Compound  Theory  Remark  Estimated Tauc bandgap E$_g$ [eV]
Si$_{22.1}$B$_{14.1}$O$_{60.6}$N$_{3.2}$ glass  ML-r2SCAN with HSE06's shift  a learned potential made the glass; this method failed a lab check  7.03
In-doped SiO$_2$ glass (20 cation % In)  ML-r2SCAN with HSE06's shift  a learned potential made the glass; this method failed a lab check  4.71
Zr-Te-Ga-Al-O glass (cation ratio Zr:Te:Ga:Al = 38:30:24:8)  ML-r2SCAN with HSE06's shift  a learned potential made the glass; this method failed a lab check  4.12
gallium-tellurium-sulfur glass (6 at.% Ga, 82 at.% Te and 12 at.% S)  ML-r2SCAN with HSE06's shift  a learned potential made the glass; this method failed a lab check  0.54
tin-selenium glass (32 at.% Sn and 68 at.% Se)  ML-r2SCAN with HSE06's shift  a learned potential made the glass; this method failed a lab check  1.01
Ga-Zn-Mg-O glass (cation ratio Ga:Zn:Mg = 74:15:11)  ML-r2SCAN with HSE06's shift  a learned potential made the glass; this method failed a lab check  3.21
amorphous Ni93Y7 oxynitride with 37% N  ML-r2SCAN with HSE06's shift  a learned potential made the glass; this method failed a lab check  2.98
Ca-Zr-O glass (cation ratio Ca:Zr = 68:32)  ML-r2SCAN with HSE06's shift  a learned potential made the glass; this method failed a lab check  5.10
amorphous Si63B20La17 oxide  ML-r2SCAN with HSE06's shift  a learned potential made the glass; this method failed a lab check  6.64
amorphous Al67Y29B4 oxynitride with 33% N  ML-r2SCAN with HSE06's shift  a learned potential made the glass; this method failed a lab check  4.36
Hf$_{29.4}$B$_{9.3}$O$_{38.6}$N$_{22.7}$ glass  ML-r2SCAN with HSE06's shift  a learned potential made the glass; this method failed a lab check  3.70
tungsten-gallium-potassium-sulfur glass (58 at.% W, 9 at.% Ga, 9 at.% K and 24 at.% S)  ML-r2SCAN with HSE06's shift  a learned potential made the glass; this method failed a lab check  2.34
Y-Al-Hf-O glass (cation ratio Y:Al:Hf = 73:19:8)  ML-r2SCAN with HSE06's shift  a learned potential made the glass; this method failed a lab check  5.45
Hf-Y-Al-O glass (cation ratio Hf:Y:Al = 43:36:21)  ML-r2SCAN with HSE06's shift  a learned potential made the glass; this method failed a lab check  5.61
Si$_{21.9}$Zn$_{10.8}$Zr$_4$B$_{3.2}$O$_{45.7}$N$_{14.4}$ glass  ML-r2SCAN with HSE06's shift  a learned potential made the glass; this method failed a lab check  4.36
Si-Ca-O glass (cation ratio Si:Ca = 65:35)  ML-r2SCAN with HSE06's shift  a learned potential made the glass; this method failed a lab check  6.53
indium-tellurium-selenium-sulfur glass (51 at.% In, 6 at.% Te, 37 at.% Se and 6 at.% S)  ML-r2SCAN with HSE06's shift  a learned potential made the glass; this method failed a lab check  0.70
K-Si-Sr-O glass (cation ratio K:Si:Sr = 42:32:26)  ML-r2SCAN with HSE06's shift  a learned potential made the glass; this method failed a lab check  4.85
amorphous Se66La34 oxynitride with 14% N  ML-r2SCAN with HSE06's shift  a learned potential made the glass; this method failed a lab check  4.07
germanium-tellurium-sulfur glass (45 at.% Ge, 30 at.% Te and 25 at.% S)  ML-r2SCAN with HSE06's shift  a learned potential made the glass; this method failed a lab check  0.59
Nb-Bi-Al-La-O glass (cation ratio Nb:Bi:Al:La = 57:24:12:7)  ML-r2SCAN with HSE06's shift  a learned potential made the glass; this method failed a lab check  4.01
zinc-scandium-selenium-sulfur glass (37 at.% Zn, 25 at.% Sc, 14 at.% Se and 24 at.% S)  ML-r2SCAN with HSE06's shift  a learned potential made the glass; this method failed a lab check  2.60
germanium-antimony-tellurium glass (35 at.% Ge, 12 at.% Sb and 53 at.% Te)  ML-r2SCAN with HSE06's shift  a learned potential made the glass; this method failed a lab check  0.43
lanthanum-antimony-selenium glass (53 at.% La, 25 at.% Sb and 22 at.% Se)  ML-r2SCAN with HSE06's shift  a learned potential made the glass; this method failed a lab check  2.10
amorphous As30Ga31Si39  ML-r2SCAN with HSE06's shift  a learned potential made the glass; this method failed a lab check  1.27
Sn-Hf-In-Al-O glass (cation ratio Sn:Hf:In:Al = 59:22:10:9)  ML-r2SCAN with HSE06's shift  a learned potential made the glass; this method failed a lab check  2.99
amorphous As48Se37Te15  ML-r2SCAN with HSE06's shift  a learned potential made the glass; this method failed a lab check  1.13
silver-arsenic-sulfur glass (48 at.% Ag, 10 at.% As and 42 at.% S)  ML-r2SCAN with HSE06's shift  a learned potential made the glass; this method failed a lab check  1.20
amorphous Si68Al25Ta7 oxynitride with 75% N  ML-r2SCAN with HSE06's shift  a learned potential made the glass; this method failed a lab check  4.00
silicon-selenium glass (31 at.% Si and 69 at.% Se)  ML-r2SCAN with HSE06's shift  a learned potential made the glass; this method failed a lab check  2.50
gallium-silicon-selenium glass (16 at.% Ga, 19 at.% Si and 65 at.% Se)  ML-r2SCAN with HSE06's shift  a learned potential made the glass; this method failed a lab check  2.11
silver-arsenic-antimony-selenium glass (18 at.% Ag, 19 at.% As, 9 at.% Sb and 54 at.% Se)  ML-r2SCAN with HSE06's shift  a learned potential made the glass; this method failed a lab check  1.08